A fitted model's guesses for known or invented materials (not simulated directly):

Compound  Symmetry  Theory  Hole-band spin splitting [meV]
Hf3SnO8  P2  ML-r2SCAN+SOC  2.9
PbCu2S2  I4/mmm  ML-r2SCAN+SOC  0.0
CsBiSe2  C2/c, monoclinic  ML-r2SCAN+SOC  0.0
Sr6Hg2PI9  P-4m2  ML-r2SCAN+SOC  0.4
CuC2H6  P2_1/c, monoclinic  ML-r2SCAN+SOC  0.0
HfTlAgI3Br3  Pm  ML-r2SCAN+SOC  14.9
UAuGa2Se4  I-42d, tetragonal  ML-r2SCAN+SOC  48.0
Li10Ba5Ge4SiO20  I-4, tetragonal  ML-r2SCAN+SOC  0.0
Cu2ZnTiS4  I-42m, tetragonal  ML-r2SCAN+SOC  0.6
Ba2ZnSbP  P2_1/m, monoclinic  ML-r2SCAN+SOC  0.0
KLi2LaSb2  P-3, trigonal  ML-r2SCAN+SOC  0.0
N7H7BF3KO  Pca21  ML-r2SCAN+SOC  0.0
SnV2O7  Cc, monoclinic  ML-r2SCAN+SOC  0.0
Fr2RbYF6  Fm-3m, cubic  ML-r2SCAN+SOC  0.0
Ca3Gd4O9  R3, rhombohedral  ML-r2SCAN+SOC  1.8
C5H4OS3  P2_1/c, monoclinic  ML-r2SCAN+SOC  0.0
SrAg3PS5  R3c, rhombohedral  ML-r2SCAN+SOC  0.0
Li4MnGe2PbS6  P1, triclinic  ML-r2SCAN+SOC  2.9
Na3Sb6P4  P4_1, tetragonal  ML-r2SCAN+SOC  10.5
MgZn3(SiO3)4  R-3, rhombohedral  ML-r2SCAN+SOC  0.0
Cs2Ag2B2S7  Pmmn, orthorhombic  ML-r2SCAN+SOC  0.0
TiMnRhSi  F-43m  ML-r2SCAN+SOC  0.0
C26H22N6  P-1  ML-r2SCAN+SOC  0.0
Sr4CPt4O11  P-1, triclinic  ML-r2SCAN+SOC  0.0